Approximate values from a learned model for materials that may not exist (not calculations).

## Cl6 Cs2 Er1 K1 [No. 225], Ho_K defect
ML-r2SCAN+rVV10 with HSE06 band edges results
remark: further charges may be stable; 4f levels left out
trap level Et − Ev (+/0): 6.0 eV

## Ag3VSe2S2 [Cmm2], Se vacancy
ML-DD-RSH-CAM results
remark: further charges may be stable
trap level Et − Ev (+/0): 0.4 eV

## Cl1 Ge1 O3 Tb1 [No. 146], Ge_Cl defect
ML-HSE06 results
remark: further charges may be stable; 4f levels left out
trap level Et − Ev (+/0): 3.5 eV

## Ga1 In7 P8 [No. 216], Si_Ga defect
ML-r2SCAN+rVV10 with HSE06 band edges results
remark: further charges may be stable
trap level Et − Ev (+/0): 1.4 eV

## Cd2 Hg1 Mg1 Se4 [No. 121], La_Hg defect
ML-r2SCAN+rVV10 with HSE06 band edges results
remark: further charges may be stable
trap level Et − Ev (+/0): 1.6 eV

## As2 P1 Pt1 Rh1 Si4 [No. 1], V_As defect
ML-r2SCAN with HSE06 band edges results
remark: further charges may be stable
trap level Et − Ev (+/0): 0.4 eV

## F1 S1 Tb1 [No. 129], vanadium dopant on a terbium site
ML-HSE06 results
remark: further charges may be stable; 4f levels left out
trap level Et − Ev (+/0): 0.2 eV

## RbNaB2H8 [P-1], Mg on Na's site
ML-r2SCAN with HSE06 band edges results
remark: further charges may be stable
trap level Et − Ev (+/0): 6.2 eV

## Ga1 N1 [No. 186], Se_N defect
ML-r2SCAN results
remark: further charges may be stable
trap level Et − Ev (+/0): 3.1 eV

## Ca2 Si1 Te4 [No. 139], Te_i defect
ML-DD-RSH-CAM results
remark: further charges may be stable
trap level Et − Ev (+/0): 0.5 eV

## Ba4 Mg1 N6 Si2 [No. 70], La_Ba defect
ML-DD-RSH-CAM results
remark: further charges may be stable
trap level Et − Ev (+/0): 3.0 eV

## Ba1 Cu1 S3 Tm1 [No. 63], Nb_Tm defect
ML-r2SCAN+rVV10 with HSE06 band edges results
remark: further charges may be stable; 4f levels left out
trap level Et − Ev (+/0): 1.1 eV

## O6 Sc2 Sr3 [No. 139], F_O defect
ML-HSE06 results
remark: further charges may be stable
trap level Et − Ev (+/0): 3.5 eV

## Cd2 In1 Na1 Se4 [No. 121], Zn_Cd defect
ML-HSE06 results
remark: further charges may be stable
trap level Et − Ev (+/0): 0.0 eV

## Ga7 N8 Y1 [No. 34], vanadium dopant on an yttrium site
ML-r2SCAN with HSE06 band edges results
remark: further charges may be stable
trap level Et − Ev (+/0): 2.1 eV

## Be10 N10 Sn1 Zn3 [No. 122], Sn_Zn defect
ML-HSE06 results
remark: further charges may be stable
trap level Et − Ev (+/0): 2.8 eV

## Ba1 Cu1 Ga1 P2 [No. 14], H_i defect
ML-HSE06 results
remark: further charges may be stable
trap level Et − Ev (+/0): 0.5 eV

## As2 Ba1 Mg2 [No. 164], Ce_Mg defect
ML-HSE06 results
remark: further charges may be stable
trap level Et − Ev (+/0): 1.6 eV

## Ga7 O28 Si8 Tc1 [No. 3], Tc_i defect
ML-r2SCAN with HSE06 band edges results
remark: further charges may be stable
trap level Et − Ev (+/0): 2.0 eV

## B3 Ca4 K1 O9 [No. 40], N_O defect
ML-DD-RSH-CAM results
remark: further charges may be stable
trap level Et − Ev (+/0): 1.9 eV

## I6 Li2 O18 Pt1 [No. 143], Cl_O defect
ML-HSE06 results
remark: further charges may be stable
trap level Et − Ev (+/0): 2.4 eV

## Cu1 In1 O2 [No. 166], F_O defect
ML-HSE06 results
remark: further charges may be stable
trap level Et − Ev (+/0): 1.6 eV

## I3 P1 [No. 148], H_i defect
ML-r2SCAN+rVV10 with HSE06 band edges results
remark: further charges may be stable
trap level Et − Ev (+/0): 1.2 eV

## Dy3Tl3Cu2B4O14 [P1], O vacancy
ML-DD-RSH-CAM results
remark: further charges may be stable; 4f levels left out
trap level Et − Ev (+/0): 3.2 eV

## Ba2 Ga1 In1 O5 [No. 74], vanadium dopant on an indium site
ML-r2SCAN with HSE06 band edges results
remark: further charges may be stable
trap level Et − Ev (+/0): 2.1 eV

## O3 Sc2 [No. 206], O_i defect
ML-DD-RSH-CAM results
remark: further charges may be stable
trap level Et − Ev (+/0): 1.8 eV

## La2Hf2O7 [Fd-3m], O vacancy
ML-DD-RSH-CAM results
remark: further charges may be stable
trap level Et − Ev (+/0): 5.3 eV

## Ba1 F2 [No. 225], La_Ba defect
ML-HSE06 results
remark: further charges may be stable
trap level Et − Ev (+/0): 8.1 eV

## Br1 Mo1 Nd1 O4 [No. 2], Se_Br defect
ML-HSE06 results
remark: further charges may be stable; 4f levels left out
trap level Et − Ev (+/0): 1.6 eV

## Al2 Cd1 O4 [No. 148], N_O defect
ML-HSE06 results
remark: further charges may be stable
trap level Et − Ev (+/0): 0.9 eV

## Ag1 In1 S1 Se1 [No. 9], Mg_Ag defect
ML-r2SCAN+rVV10 with HSE06 band edges results
remark: further charges may be stable
trap level Et − Ev (+/0): 1.2 eV

## K1 O2 Tl1 [No. 166], Sn_Tl defect
ML-HSE06 results
remark: further charges may be stable
trap level Et − Ev (+/0): 2.0 eV